Surrogate-model predictions

ML-predicted r2SCAN+rVV10 predicts that Pd(111) on NbC(001) (rock salt structure) (remark: this method has passed no lab check, and failed one on pairs that react) has a work of separation of 3.18 J/m². ML-predicted r2SCAN+rVV10 gives B2 VTc(100) deposited on tetragonal TaP(001) a work of separation of 4.93 J/m². ML-predicted r2SCAN+rVV10 predicts that hexagonal Dy(0001) deposited on cubic YbHg(111) has a work of separation of 1.92 J/m². ML-predicted r2SCAN+rVV10 predicts that orthorhombic BiVO₄(010) deposited on trigonal BaSb₂O₆(101̄1) has a work of separation of 0.93 J/m².